Neural-network predictions for real and hypothetical materials (not calculations):

ML-r2SCAN+rVV10 with HSE06 band edges run on orthorhombic SrBi2Ta2O9(110) covered by tetragonal AlInP2(100) [zincblende (110)] finished: valence offset (film less substrate) = 2.63 eV
ML-r2SCAN+rVV10 with HSE06 band edges run on aragonite-type LaBO3(101) covered by zinc-blende AlSb(110) finished: valence offset (film less substrate) = 3.60 eV
ML-r2SCAN+rVV10 with HSE06 band edges run on tetragonal PtS(101) covered by Ruddlesden-Popper Ca3Ti2O7(100) finished: valence offset (film less substrate) = -2.22 eV
ML-r2SCAN+rVV10 with HSE06 band edges run on tetragonal ZnSnAs2(100) covered by antifluorite Li2O(111) finished: valence offset (film less substrate) = -2.21 eV
ML-r2SCAN+rVV10 with HSE06 band edges run on foordite SnNb2O6(11-1) covered by rhombohedral Sb2TeSe2(0001) finished: valence offset (film less substrate) = 1.10 eV
ML-r2SCAN+rVV10 with HSE06 band edges run on tetragonal LaOBr(001) covered by hexagonal CdS(10-10), lattice match 2 finished: valence offset (film less substrate) = 1.27 eV
ML-r2SCAN+rVV10 with HSE06 band edges run on cubic PbTiO3(100) covered by rhombohedral MgCN2(01-12) finished: valence offset (film less substrate) = 0.29 eV
ML-r2SCAN+rVV10 with HSE06 band edges run on I4/mcm TlInSe2(100) on R-3m SrNiF6(11-20) finished: valence offset (film less substrate) = 3.37 eV